Surrogate-model predictions

estimated r2SCAN+rVV10 run on bcc Na(110)/tetragonal TiGa3(112) finished: work of separation (WoS) = 1.09 J/m²
estimated r2SCAN+rVV10 run on Fm-3m CoO(100) on Pn-3m SiC2N4(100) finished: work of separation (WoS) = 1.24 J/m²
estimated r2SCAN+rVV10 run on hexagonal Pr(0001)/perovskite CaSnO3(100) (remark: this method failed a lab check: work of separation) finished: work of separation (WoS) = 2.88 J/m²
estimated r2SCAN+rVV10 run on CaCu5-type YCo5(0001)/hexagonal Ti(0001) finished: work of separation (WoS) = 5.32 J/m²
estimated r2SCAN+rVV10 run on monoclinic Gd3BiO3(100)/orthorhombic Sb2S3(100) finished: work of separation (WoS) = 0.93 J/m²
estimated r2SCAN+rVV10 run on Pm-3m CoAl(110) on Pmc21 InGaN2(100) [wurtzite (11-20)] (remark: this method failed a lab check: work of separation) finished: work of separation (WoS) = 2.27 J/m²
estimated r2SCAN+rVV10 run on I41md TaP(101) on Pnnm FeSe2(101) (remark: this method failed a lab check: work of separation) finished: work of separation (WoS) = 1.52 J/m²
estimated r2SCAN+rVV10 run on interface between Fe(110) and KBr(110) (remark: this method failed a lab check: a work of adhesion's change between two substrates) finished: interfacial cleavage energy = 0.5 J/m²